Machine-learning estimates (not simulated directly):

With ML-r2SCAN meta-GGA, we obtain for an YPt₃ contact to germanium(100) an interfacial energy σ of 0.0 J m⁻².

Calculations on a hafnium nitride contact to CdZnTe₂(001) with ML-r2SCAN meta-GGA yield an interfacial energy σ of 0.9 J m⁻².

Calculations on Sc2Pt on GaN(000-1) with ML-r2SCAN meta-GGA yield an interfacial energy σ of -0.5 J m⁻².

With ML-r2SCAN meta-GGA, we obtain for VCoSi on diamond(001) an interfacial energy σ of 4.4 J m⁻².

With ML-r2SCAN meta-GGA, we obtain for a Ti₃Ga contact to boron arsenide (001) an interfacial energy σ of 0.5 J m⁻².

Calculations on a PdZn contact to cadmium sulfide (0001) with ML-r2SCAN meta-GGA yield an interfacial energy σ of 0.8 J m⁻².

With ML-r2SCAN meta-GGA, we obtain for Lu5Si3 on Si(110) an interfacial energy σ of 0.8 J m⁻².

With ML-r2SCAN meta-GGA, we obtain for an AuGa contact to aluminum phosphide (001) an interfacial energy σ of 0.8 J m⁻².

With ML-r2SCAN meta-GGA, we obtain for a Ti₂AlN contact to cadmium sulfide (0001) an interfacial energy σ of -1.8 J m⁻².

Calculations on a Ca₂In contact to zinc oxide (0001̄) with ML-r2SCAN meta-GGA yield an interfacial energy σ of -3.4 J m⁻².

With ML-r2SCAN meta-GGA, we obtain for a NiBi₂ contact to AlGaN₂(0001) an interfacial energy σ of 1.4 J m⁻².

With ML-r2SCAN meta-GGA, we obtain for a MgAu contact to cadmium sulfide (0001̄) an interfacial energy σ of -0.2 J m⁻².

With ML-r2SCAN meta-GGA, we obtain for a triiron silicide contact to gallium nitride (0001̄) an interfacial energy σ of 2.4 J m⁻².

Calculations on a ZrAg contact to zinc sulfide (110) with ML-r2SCAN meta-GGA yield an interfacial energy σ of -0.7 J m⁻².

With ML-r2SCAN meta-GGA, we obtain for a rhenium contact to F-terminated diamond(111) an interfacial energy σ of -2.2 J m⁻².

Calculations on a titanium monoantimonide contact to AlGaN₂(0001̄) with ML-r2SCAN meta-GGA yield an interfacial energy σ of 0.2 J m⁻².